The (100) surface of YMnCaO5 (C2/c) was studied in ML-DFT (r2SCAN), where its valence band maximum below the vacuum level equals 5.52 eV.